# Approximate values from a learned model for real and hypothetical materials

Within ML-DFT (r2SCAN), a (0001)-oriented surface of strontium orthosilicate (P-3m1, No. 164) is found to have an offset of occupied surface levels above the VB edge of 0.21 eV.
Within ML-DFT (r2SCAN), a (111)-oriented surface of yttrium hafnate (C2/m, No. 12) is found to have an offset of occupied surface levels above the VB edge of 0.20 eV.
Within ML-DFT (r2SCAN), the (2-1-12) surface of BaSnTeO6 (P312) is found to have an offset of occupied surface levels above the VB edge of 0.8 eV.
The (100) surface of ZnIn2S4 (Fd-3m) was studied in ML-DFT (r2SCAN), where its offset of occupied surface levels above the VB edge equals 0.7 eV.